Surrogate-model predictions

ML-r²SCAN+rVV10 gives NiMnSb(110) (F4̄3m)/Bi₂O₂Se(103) (I4/mmm) (remark: this method failed a lab check: work of separation) a work of separation W_sep of 1.33 J/m².
ML-r²SCAN+rVV10 gives SrSn(001) (Cmcm)/TiNiSn(110) (F4̄3m) (remark: this method failed a lab check: work of separation) a work of separation W_sep of 1.85 J/m².
ML-r²SCAN+rVV10 gives LaPb₃(111) (Pm3̄m)/Mg(0001) (P6₃/mmc) a work of separation W_sep of 1.21 J/m².
ML-r²SCAN+rVV10 gives SrGa₄(112) (I4/mmm)/RbCaF₃(100) (Pm3̄m) (remark: this method failed a lab check: work of separation) a work of separation W_sep of 0.64 J/m².
ML-r²SCAN+rVV10 gives AlP(110) (F4̄3m)/PbTiO₃(100) (P4mm) a work of separation W_sep of 1.08 J/m².
ML-r²SCAN+rVV10 predicts that Fm-3m Cu(100) on P-421c Pd4Se(001) has a work of separation W_sep of 3.39 J/m².
ML-r²SCAN+rVV10 gives Fm-3m Co(100) on I41/amd ThCl4(100) (remark: this method failed a lab check: work of separation) a work of separation W_sep of 0.44 J/m².
ML-r²SCAN+rVV10 gives Pd(110) (Fm3̄m)/Nb₅Se₄(100) (I4/m) a work of separation W_sep of 2.26 J/m².
ML-r²SCAN+rVV10 predicts that P-6m2 NbN(10-10) on P63/mmc Pt2B(10-10) has a work of separation W_sep of 2.87 J/m².
ML-r²SCAN+rVV10 predicts that P6/mmm SrAg5(0001) on P4mm BaTiO3(100) (remark: this method failed a lab check: work of separation) has a work of separation W_sep of 1.2 J/m².
ML-r²SCAN+rVV10 predicts that YIr₂(111) (Fd3̄m)/MoS₂(0001) (R3m) (remark: this method failed a lab check: work of separation) has a work of separation W_sep of 1.89 J/m².
ML-r²SCAN+rVV10 predicts that the Ce(111)–ZrC(110) interface (remark: this method has passed no lab check, and failed one on pairs that react) has a work of separation W_sep of 3.72 J/m².